Surrogate-model predictions

ML-estimated hybrid DFT (HSE06) run on Cu2O (Pn-3m), Ta migration by the interstitial mechanism, cuprite, charge +1 finished: migration barrier = 0.79 eV
estimated DFT (r2SCAN) run on rock-salt titanium monocarbide (Fm-3m, cubic), migration of the Ca_C–V_C pair finished: migration barrier = 4.46 eV
ML-estimated hybrid DFT (HSE06) run on theta-aluminium oxide (C2/m, monoclinic), Ag replacing Al complexed with Sc replacing Al finished: association energy (neutral defects, energy cost of separating the pair) = 0.2 eV
ML-estimated hybrid DFT (HSE06) run on zircon-type hafnium orthosilicate, Ti replacing Hf complexed with a Mn interstitial defect (remark: shallow levels aren't counted) finished: acceptor level (−/0) above E_v = 4.97 eV
ML-predicted hybrid DFT (HSE06) run on aluminium nitride, Al monovacancy complexed with a Li interstitial defect finished: association energy ((V_Al–Li_i)[+] from V_Al[0] + Li_i[+], energy cost of separating the pair) = 1.45 eV
ML-hybrid DFT (HSE06) run on α-calcium difluoride, C replacing F complexed with a Co interstitial defect (remark: shallow levels aren't counted) finished: double donor level (+/2+) above E_v = 4.02 eV
estimated hybrid DFT (HSE06) run on bromellite (beryllia), Y replacing Be complexed with a Fe interstitial defect (remark: shallow levels aren't counted) finished: transition level (3+/4+) above E_v = 1.03 eV
surrogate hybrid DFT (HSE06) run on gallium(III) arsenide, As-on-Ga antisite defect complexed with W replacing Ga finished: association energy ((As_Ga–W_Ga)[+] from As_Ga[0] + W_Ga[+], energy cost of separating the pair) = 0.37 eV
surrogate hybrid DFT (HSE06) run on diamond cubic Si (Fd-3m), P on Si's site next to interstitial Ni finished: association energy (Fermi energy at the conduction band edge, energy cost of separating the pair) = -0.07 eV
estimated DFT (r2SCAN) run on cadmium(II) telluride, Co interstitial migration, neutral finished: migration barrier = 0.34 eV
estimated DFT (r2SCAN) run on rhombohedral lithium metatantalate (R3c, rhombohedral), Zr interstitial migration, +4 charge state finished: migration barrier = 3.5 eV
estimated DFT (r2SCAN) run on rutile stannic oxide (P42/mnm, tetragonal), N interstitial migration, +2 charge state finished: migration barrier = 1.05 eV
surrogate hybrid DFT (HSE06) run on baddeleyite-type hafnium dioxide, N replacing O complexed with a Mn interstitial defect (remark: shallow levels aren't counted) finished: transition level (3+/4+) above E_v = 1.26 eV
ML-hybrid DFT (HSE06) run on rutile (titania), C replacing O complexed with Fe replacing Ti (remark: shallow levels aren't counted) finished: transition level (3+/5+) above E_v = 2.09 eV
ML-hybrid DFT (HSE06) run on monoclinic ZrO2 (P21/c), Mn on Zr's site next to interstitial H finished: association energy (Fermi level at the host's own trapped hole's level, energy cost of separating the pair) = -0.16 eV
surrogate hybrid DFT (HSE06) run on disilicon dinitride oxide (Cmc21, orthorhombic), C replacing N complexed with Sr replacing Si finished: association energy (Fermi energy at the valence band edge, energy cost of separating the pair) = 1.82 eV